Surrogate-model predictions

{"compound": "quartz (silicon(IV) oxide)", "space_group": "P3₂21", "system": "pair made of an interstitial vanadium atom and a B-for-Si substitution", "method": "ML-predicted HSE06", "binding energy (positive if they attract) (Fermi level at the valence band's top) [eV]": 1.59}
{"compound": "zinc-blende CdTe", "system": "B occupying one Cd site as a nearest neighbour of one Li atom in an interstitial position", "method": "estimated HSE06", "reaction energy gain for B_Cd(+1) + Li_i(+1) → B_Cd–Li_i(+2) [eV]": -0.31}
{"compound": "monoclinic HfO2", "system": "Si_Hf-Co_i pair", "method": "ML-predicted HSE06", "binding energy (positive if they attract) (Si_Hf(-1) + Co_i(0) → Si_Hf–Co_i(-1)) [eV]": 1.38}
{"compound": "quartz-type GeO2", "system": "In on Ge's site next to P on Ge's site", "method": "estimated HSE06", "pair binding energy at total charge +1 [eV]": 0.63}
{"compound": "wurtzite GaN", "system": "one C atom in an interstitial position and a vacancy on the N sublattice side by side", "method": "ML-estimated HSE06", "binding energy of the pair in charge state +2 [eV]": 1.23}
{"compound": "Hf0.5Zr0.5O2 in hafnia's polar orthorhombic form, with Hf and Zr in alternate (001) planes", "system": "F at a site normally held by O paired with Ge substituting for Zr at nearest-neighbour distance", "method": "surrogate HSE06", "binding energy (positive if they attract) (Fermi level at the conduction band's bottom) [eV]": 0.14}
{"compound": "diamond cubic Si", "system": "1NN complex of interstitial Cr with N at a site normally held by Si", "method": "ML-HSE06", "binding energy (positive if they attract) (N_Si(-1) + Cr_i(+1) → N_Si–Cr_i(0)) [eV]": 1.89}
{"compound": "germanium", "system": "Mg_Ge-H_i complex", "method": "ML-estimated HSE06", "pair binding energy for a Fermi level at mid-gap [eV]": 1.1}
{"compound": "zinc-blende InP", "system": "F_i-H_i pair", "method": "estimated HSE06", "binding energy of the neutral pair [eV]": 2.02}
{"compound": "C", "space_group": "Fd-3m", "system": "complex of Ag at a C site and O at a C site", "method": "surrogate HSE06", "fixed-charge binding energy (q = -1) [eV]": 5.82}
{"compound": "rock-salt MgO", "system": "N_O-Ni_Mg complex", "method": "ML-HSE06", "binding energy (positive if they attract) (N_O(0) + Ni_Mg(0) → N_O–Ni_Mg(0)) [eV]": 0.77}
{"compound": "monoclinic Ga2O3", "system": "substitutional Mo on the Ga site with interstitial F as its nearest neighbour", "method": "ML-HSE06", "energy released by the reaction Mo_Ga(+2) + F_i(0) → Mo_Ga–F_i(+2) [eV]": 1.18}
{"compound": "hexagonal La2O3", "system": "O_La-K_i complex", "method": "surrogate HSE06", "binding energy (positive if they attract) (O_La(+1) + K_i(+1) → O_La–K_i(+2)) [eV]": 0.68}
{"compound": "bixbyite In2O3", "system": "Ba on the In sublattice with substitutional Zr on the In site as its nearest neighbour", "method": "surrogate HSE06", "binding energy (positive if they attract) (between neutral defects) [eV]": 2.38}
{"compound": "beta-Si3N4", "system": "Al_Si substitution next to barium substituting for silicon", "method": "surrogate HSE06", "binding energy (positive if they attract) (Al_Si(-1) + Ba_Si(-2) → Al_Si–Ba_Si(-3)) [eV]": -1.06}
{"compound": "α-Al2O3", "system": "first-neighbour pair formed by an extra Fe atom between lattice sites and the O_i defect", "method": "ML-predicted HSE06", "binding energy (positive if they attract) (between neutral defects) [eV]": 2.51}
{"compound": "2H-MoS2", "space_group": "P63/mmc", "system": "Se on S's site next to interstitial Mn", "method": "surrogate HSE06", "binding energy of the pair in charge state +1 [eV]": 0.02}
{"compound": "3C-SiC", "system": "single I atom replacing C next to Be at a site normally held by Si", "method": "ML-estimated HSE06", "fixed-charge binding energy (q = +1) [eV]": 4.34}
{"compound": "BN", "space_group": "F-43m", "system": "interstitial Cl next to interstitial H", "method": "estimated HSE06", "binding energy (attraction positive) for Cl_i(0) + H_i(+1) → Cl_i–H_i(+1) [eV]": 1.35}
{"compound": "w-AlN", "system": "Nb on the Al sublattice and O occupying one N site on neighbouring sites", "method": "ML-estimated HSE06", "binding energy (positive if they attract) (Nb_Al(0) + O_N(+1) → Nb_Al–O_N(+1)) [eV]": 0.44}
{"compound": "zircon-type HfSiO4", "system": "extra Cu atom between lattice sites paired with Ag on the Hf sublattice at nearest-neighbour distance", "method": "ML-estimated HSE06", "complex binding energy, Ag_Hf(-3) + Cu_i(+1) → Ag_Hf–Cu_i(-2) [eV]": 1.99}
{"compound": "crystalline InGaZnO4, with Ga and Zn ordered in rows", "system": "nearest-neighbor pair of W substituting for In and La at a Zn site", "method": "ML-HSE06", "complex binding energy, La_Zn(+1) + W_In(+1) → La_Zn–W_In(+2) [eV]": -0.15}
{"compound": "zircon, ZrSiO4", "system": "interstitial Cr beside La on the Si site", "method": "estimated HSE06", "complex binding energy for total charge +3 [eV]": 0.91}
{"compound": "CuAu-I ordered InGaAs2", "space_group": "P-4m2", "system": "W occupying one Ga site in the first coordination shell of Sr substituting for Ga, an ordered alloy", "method": "ML-estimated HSE06", "binding energy, neutral complex from neutral partners [eV]": 0.92}